Estimated by a model fitted to DFT

alpha-quartz SiO2 (P3221), Se_O-Li_i pair
functional: estimated HSE06
complex binding energy with E_F at the conduction band's bottom: 1.12 eV

wurtzite GaN, W occupying one Ga site paired with As substituting for N at nearest-neighbour distance
functional: surrogate HSE06
binding energy (positive if they attract) (As_N(0) + W_Ga(0) → As_N–W_Ga(0)): 0.62 eV

β-Si3N4, P_N substitution next to substitutional Sr on the Si sublattice
functional: ML-HSE06
binding energy (positive if they attract) (P_N(0) + Sr_Si(0) → P_N–Sr_Si(0)): 2.38 eV

rutile TiO2 (P42/mnm), V_Ti defect and Zn at a site normally held by Ti side by side
functional: surrogate HSE06
fixed-charge binding energy for Zn_Ti(-2) + v_Ti(0) → Zn_Ti–v_Ti(-2): 0.25 eV

monoclinic ZrO2, Ba_Zr-Sr_Zr complex
functional: ML-estimated HSE06
binding energy with pair and constituents neutral: 1.54 eV

polar orthorhombic HfO2, substitutional Al on the Hf site immediately neighbouring O at an interstitial site
functional: ML-estimated HSE06
binding energy (positive if they attract) (Al_Hf(-1) + O_i(0) → Al_Hf–O_i(-1)): 0.65 eV

zinc-blende InP, Fe atom at an interstitial site beside a C_P substitution
functional: estimated HSE06
binding energy (Fermi level at the valence band's top): 1.14 eV

4H-SiC, Fe atom at an interstitial site beside Se substituting for Si
functional: ML-predicted HSE06
pair binding energy for a Fermi level at the valence band's top: -1.43 eV

diamond (C), B on C's site next to Si on C's site
functional: ML-HSE06
binding energy of the complex formed via B_C(-1) + Si_C(0) + h⁺ → B_C–Si_C(0): 0.29 eV

zinc-blende ZnTe, C_Te substitutional defect paired with a single Ga atom replacing Zn at nearest-neighbour distance
functional: ML-HSE06
binding energy with the Fermi level at mid-gap: 0.96 eV

alpha-Al2O3 (R-3c), N on O's site next to interstitial Li
functional: estimated HSE06
pair binding energy for a Fermi level at the valence band's top: -1.08 eV

beta-Ga2O3, Ga interstitial as a nearest neighbour of a single F interstitial
functional: ML-estimated HSE06
binding energy (positive if they attract) (between neutral defects): 3.68 eV

SiGe, ordered as zinc blende (the real alloy is random), Be at an interstitial site adjacent to a single B atom replacing Si
functional: ML-predicted HSE06
reaction energy gain for B_Si(-1) + Be_i(0) → B_Si–Be_i(-1): 0.27 eV

bixbyite In2O3, nearest-neighbour configuration of interstitial C and substitutional Mo on the In site
functional: ML-predicted HSE06
charge-conserving binding energy for Mo_In(+1) + C_i(+2) → Mo_In–C_i(+3): 0.08 eV

wurtzite AlN (P63mc), nearest-neighbor pair of a H_i interstitial and In replacing an Al atom
functional: ML-estimated HSE06
neutral-state association energy: 0.05 eV

HfZrO4 (Pc), vacancy on the Zr sublattice and the Sc-on-Hf substitution side by side, an ordered alloy
functional: estimated HSE06
binding energy of the neutral pair: 0.74 eV

C-type Sc2O3, nearest-neighbor pair of the Sc vacancy and P at an O site
functional: estimated HSE06
binding energy (positive if they attract) (between neutral defects): 7.1 eV

silicon, nickel atom at an interstitial site paired with interstitial silicon
functional: ML-estimated HSE06
binding energy (positive if they attract) (Ni_i(0) + Si_i(-1) → Ni_i–Si_i(-1)): 0.84 eV

MgO (Fm-3m), B on Mg's site next to interstitial Fe
functional: surrogate HSE06
pair binding energy (B_Mg(+1) + Fe_i(0) → B_Mg–Fe_i(+1)): 1.81 eV

zincite (ZnO), nearest-neighbour configuration of Ta substituting for Zn and a single Al atom replacing Zn
functional: ML-HSE06
binding energy with pair and constituents neutral: -0.5 eV

InGaZnO4 (P2/m), Si on In's site next to interstitial Mn, an ordered alloy
functional: ML-predicted HSE06
stabilization energy of the pair in Si_In(+1) + Mn_i(+2) → Si_In–Mn_i(+3): -0.12 eV

Ge-I, nearest-neighbour pair of the H_i defect and an interstitial Be atom
functional: ML-estimated HSE06
energy gain upon Be_i(0) + H_i(+1) → Be_i–H_i(+1): 1.74 eV

rutile GeO2 (P42/mnm), one Cl atom in an interstitial position in the first coordination shell of Mg at a site normally held by Ge
functional: ML-predicted HSE06
reaction energy gain for Mg_Ge(0) + Cl_i(+1) → Mg_Ge–Cl_i(+1): 1.69 eV

zinc-blende GaP, single Ga vacancy directly beside a single Y atom replacing Ga
functional: ML-HSE06
complex binding energy, Y_Ga(0) + v_Ga(-2) → Y_Ga–v_Ga(-2): 0.4 eV